CaMgSnS₄ in No. 62 was studied in ML-r2SCAN+rVV10 (remark: without LO-TO splitting), where its ω_max(Γ) equals 391 cm-1.
Ta₃Ti₃As₂PF₁₈ in No. 15 was studied in ML-DFT (r2SCAN) (remark: without LO-TO splitting), where its ω_max(Γ) equals 714 cm-1.
Within ML-r2SCAN+U, La₂FeAlO₆ in No. 148 (remark: without LO-TO splitting) is found to have an ω_max(Γ) of 735 cm-1.
Tl2PbThSe4 in P2/m was studied in ML-r2SCAN+rVV10 (remark: without LO-TO splitting), where its ω_max(Γ) equals 171 cm-1.